{"formula": "ZnxCd1−xSe (x = 0.1875)/InxGa1−xSb (x = 0.0625) heterojunction on InAs(001)", "xc": "ML-HSE06+SOC", "remark": "this method failed a lab check", "valence band offset ΔE_v (positive if lower in In0.0625Ga0.9375Sb) [eV]": -1.4}
{"formula": "GaAs0.625P0.375/Al0.625Ga0.375As on GaAs(001)", "xc": "ML-HSE06+SOC", "remark": "this method failed a lab check", "valence band offset ΔE_v (positive if lower in Al0.625Ga0.375As) [eV]": 0.3}
{"formula": "InP/GaAs0.25Sb0.75 on GaSb(001)", "xc": "ML-HSE06+SOC", "remark": "this method failed a lab check", "valence band offset ΔE_v (positive if lower in GaAs0.25Sb0.75) [eV]": -0.8}
{"formula": "Al0.625Ga0.375As0.5Sb0.5/Al0.3125Ga0.6875As0.0625Sb0.9375 heterojunction on GaSb(001)", "xc": "ML-HSE06+SOC", "remark": "this method failed a lab check", "valence band offset ΔE_v (positive if lower in Al0.3125Ga0.6875As0.0625Sb0.9375) [eV]": -0.3}
{"formula": "In0.6875Ga0.3125As0.5625P0.4375/InxGa1−xAs (x = 0.625) heterojunction on GaAs(001)", "xc": "ML-HSE06+SOC", "remark": "this method failed a lab check", "valence band offset ΔE_v (positive if lower in In0.625Ga0.375As) [eV]": -0.2}
{"formula": "Mg0.0625Zn0.9375O/ZnO on GaN(0001)", "xc": "ML-HSE06+SOC", "remark": "this method failed a lab check", "valence band offset ΔE_v (positive if lower in ZnO) [eV]": 0.0}
{"formula": "Al0.5Ga0.5As0.25Sb0.75/GaAs1−xPx (x = 0.625) heterojunction on GaAs(001)", "xc": "ML-HSE06+SOC", "remark": "this method failed a lab check", "valence band offset ΔE_v (positive if lower in GaAs0.375P0.625) [eV]": 0.9}
{"formula": "Hg0.0625Zn0.75Cd0.1875Se/Al0.9375Ga0.0625As0.8125Sb0.1875 heterojunction on GaP(001)", "xc": "ML-HSE06+SOC", "remark": "this method failed a lab check", "valence band offset ΔE_v (positive if lower in Al0.9375Ga0.0625As0.8125Sb0.1875) [eV]": -0.7}
{"formula": "InxAl1−xAs (x = 0.5625)/GaAs1−xPx (x = 0.5625) heterojunction on InP(001)", "xc": "ML-HSE06+SOC", "remark": "this method failed a lab check", "valence band offset ΔE_v (positive if lower in GaAs0.4375P0.5625) [eV]": -0.3}
{"formula": "GaAs/Si0.125Ge0.875 on Ge0.90625Sn0.09375(001)", "xc": "ML-HSE06+SOC", "remark": "this method failed a lab check", "valence band offset ΔE_v (positive if lower in Si0.125Ge0.875) [eV]": -0.5}
{"formula": "In0.75Ga0.25As/Al0.5625Ga0.4375As0.375Sb0.625 on InP(001)", "xc": "ML-HSE06+SOC", "remark": "this method failed a lab check", "valence band offset ΔE_v (positive if lower in Al0.5625Ga0.4375As0.375Sb0.625) [eV]": -0.2}
{"formula": "Si0.0625Ge0.9375/GaAs0.125P0.875 on In0.125Al0.875As(001)", "xc": "ML-HSE06+SOC", "remark": "this method failed a lab check", "valence band offset ΔE_v (positive if lower in GaAs0.125P0.875) [eV]": 0.7}
{"formula": "Ge/InxAl1−xAs (x = 0.6875) heterojunction on Si0.5Ge0.5(001)", "xc": "ML-HSE06+SOC", "remark": "this method failed a lab check", "valence band offset ΔE_v (positive if lower in In0.6875Al0.3125As) [eV]": 0.5}
{"formula": "GaAs1−xPx (x = 0.1875)/In0.375Al0.625As0.5P0.5 heterojunction on GaAs0.8125P0.1875(001)", "xc": "ML-HSE06+SOC", "remark": "this method failed a lab check", "valence band offset ΔE_v (positive if lower in In0.375Al0.625As0.5P0.5) [eV]": 0.4}
{"formula": "InAs/In0.8125Ga0.1875As0.75P0.25 heterojunction on In0.625Al0.375As(001)", "xc": "ML-HSE06+SOC", "remark": "this method failed a lab check", "valence band offset ΔE_v (positive if lower in In0.8125Ga0.1875As0.75P0.25) [eV]": 0.2}
{"formula": "InAs/In0.625Ga0.375As0.5P0.5 heterojunction on InP(001)", "xc": "ML-HSE06+SOC", "remark": "this method failed a lab check", "valence band offset ΔE_v (positive if lower in In0.625Ga0.375As0.5P0.5) [eV]": 0.3}
{"formula": "In0.5Al0.125Ga0.375Sb/AlxGa1−xSb (x = 0.75) heterojunction on Al0.5625Ga0.4375Sb(001)", "xc": "ML-HSE06+SOC", "remark": "this method failed a lab check", "valence band offset ΔE_v (positive if lower in Al0.75Ga0.25Sb) [eV]": 0.4}
{"formula": "GaSb/In0.75Al0.25As0.9375Sb0.0625 heterojunction on In0.55Ga0.45As(001)", "xc": "ML-HSE06+SOC", "remark": "this method failed a lab check", "valence band offset ΔE_v (positive if lower in In0.75Al0.25As0.9375Sb0.0625) [eV]": 0.8}
{"formula": "InP/In0.5Al0.5As0.3125P0.6875 heterojunction on InP(001)", "xc": "ML-HSE06+SOC", "remark": "this method failed a lab check", "valence band offset ΔE_v (positive if lower in In0.5Al0.5As0.3125P0.6875) [eV]": 0.0}
{"formula": "ZnxCd1−xSe (x = 0.5625)/CdS1−xTex (x = 0.3125) heterojunction on Zn0.575Cd0.425Se(001)", "xc": "ML-HSE06+SOC", "remark": "this method failed a lab check", "valence band offset ΔE_v (positive if lower in CdS0.6875Te0.3125) [eV]": -0.4}
{"formula": "GaAs1−xSbx (x = 0.3125)/In0.25Al0.375Ga0.375As0.25Sb0.75 heterojunction on GaSb(001)", "xc": "ML-HSE06+SOC", "remark": "this method failed a lab check", "valence band offset ΔE_v (positive if lower in In0.25Al0.375Ga0.375As0.25Sb0.75) [eV]": 0.1}
{"formula": "InAs/InxAl1−xSb (x = 0.1875) heterojunction on GaSb(110)", "xc": "ML-HSE06+SOC", "remark": "this method failed a lab check", "valence band offset ΔE_v (positive if lower in In0.1875Al0.8125Sb) [eV]": -0.4}
{"formula": "MgSe/GaP heterojunction on GaSb(001)", "xc": "ML-HSE06+SOC", "remark": "this method failed a lab check", "valence band offset ΔE_v (positive if lower in GaP) [eV]": -1.7}
{"formula": "GaAs/Al0.6875Ga0.3125As on In0.75Al0.25P(110)", "xc": "ML-HSE06+SOC", "remark": "this method failed a lab check", "valence band offset ΔE_v (positive if lower in Al0.6875Ga0.3125As) [eV]": 0.4}
{"formula": "Si0.28125Ge0.6875Sn0.03125/Si1−xGex (x = 0.21875) heterojunction on Ge(001)", "xc": "ML-HSE06+SOC", "remark": "this method failed a lab check", "valence band offset ΔE_v (positive if lower in Si0.78125Ge0.21875) [eV]": 0.3}
{"formula": "ZnO/Al0.625Ga0.375N on GaN(0001)", "xc": "ML-HSE06+SOC", "remark": "this method failed a lab check", "valence band offset ΔE_v (positive if lower in Al0.625Ga0.375N) [eV]": 0.5}
{"formula": "In0.1875Al0.1875Ga0.625As0.5Sb0.5/InxAl1−xAs (x = 0.6875) heterojunction on AlP(110)", "xc": "ML-HSE06+SOC", "remark": "this method failed a lab check", "valence band offset ΔE_v (positive if lower in In0.6875Al0.3125As) [eV]": 0.6}
{"formula": "CdxMg1−xS (x = 0.1875)/Si0.25Ge0.6875Sn0.0625 heterojunction on GaAs(001)", "xc": "ML-HSE06+SOC", "remark": "this method failed a lab check", "valence band offset ΔE_v (positive if lower in Si0.25Ge0.6875Sn0.0625) [eV]": -2.4}
{"formula": "GaAs/GaAs on GaP(001)", "xc": "ML-HSE06+SOC", "remark": "this method failed a lab check", "valence band offset ΔE_v (positive if lower in the second layer) [eV]": 0.0}
{"formula": "AlAs1−xSbx (x = 0.375)/In0.6875Ga0.3125As0.3125P0.6875 heterojunction on Zn0.0625Cd0.9375Se(110)", "xc": "ML-HSE06+SOC", "remark": "this method failed a lab check", "valence band offset ΔE_v (positive if lower in In0.6875Ga0.3125As0.3125P0.6875) [eV]": 0.1}
{"formula": "Al0.875Ga0.125P0.1875Sb0.8125/Al0.9375Ga0.0625Sb on GaSb(001)", "xc": "ML-HSE06+SOC", "remark": "this method failed a lab check", "valence band offset ΔE_v (positive if lower in Al0.9375Ga0.0625Sb) [eV]": -0.1}
{"formula": "CdTe/ZnxCd1−xTe (x = 0.0625) heterojunction on Cd0.375Mg0.625Te(001)", "xc": "ML-HSE06+SOC", "remark": "this method failed a lab check", "valence band offset ΔE_v (positive if lower in Zn0.0625Cd0.9375Te) [eV]": 0.0}